Predictions of a model fitted to DFT for materials that may not exist:

With ML-r2SCAN + SOC, we obtain for Au2 F6 O2 in C2/m a r2SCAN gap with the coupling of 0.82 eV. With ML-r2SCAN + SOC, we obtain for Ca6 P3 Sb1 in P2_1/c a r2SCAN gap with the coupling of 1.35 eV. With ML-r2SCAN + SOC, we obtain for Cl6 Cs2 Ga1 K1 in R-3m a r2SCAN gap with the coupling of 4.54 eV. With ML-r2SCAN + SOC, we obtain for C18H17IO3 in P2_1 a r2SCAN gap with the coupling of 3.12 eV. With ML-r2SCAN + SOC, we obtain for Fe2 Ge2 Rh2 S5 Te5 in Pnnm a r2SCAN gap with the coupling of 0.34 eV. With ML-r2SCAN + SOC, we obtain for Ba1 O16 Sr15 in Im-3m a r2SCAN gap with the coupling of 3.55 eV. With ML-r2SCAN + SOC, we obtain for Li20Be3Zn2H30 in P2/c a r2SCAN gap with the coupling of 4.17 eV. Calculations on C5H9N9O2S in P-1 with ML-r2SCAN + SOC yield a r2SCAN gap with the coupling of 2.91 eV. Calculations on Cl6 Hg2 K1 Tl1 in C2/c with ML-r2SCAN + SOC yield a r2SCAN gap with the coupling of 2.87 eV. With ML-r2SCAN + SOC, we obtain for Ga2 Mg1 Te4 in I-4 a r2SCAN gap with the coupling of 1.54 eV. With ML-r2SCAN + SOC, we obtain for Rb3 S4 V1 in I-43m a r2SCAN gap with the coupling of 1.86 eV. With ML-r2SCAN + SOC, we obtain for Ca(VF6)2 in P-4m2 a r2SCAN gap with the coupling of 3.22 eV. With ML-r2SCAN + SOC, we obtain for As2 Cl1 La5 O10 in C2/m a r2SCAN gap with the coupling of 3.61 eV. Calculations on Al2 In2 Mg2 Pt1 S9 in P-1 with ML-r2SCAN + SOC yield a r2SCAN gap with the coupling of 1.05 eV. With ML-r2SCAN + SOC, we obtain for Fr1 P1 Sn1 in Cm a r2SCAN gap with the coupling of 1.03 eV. Calculations on Al2 Cd1 O3 Se1 in P1 with ML-r2SCAN + SOC yield a r2SCAN gap with the coupling of 2.46 eV.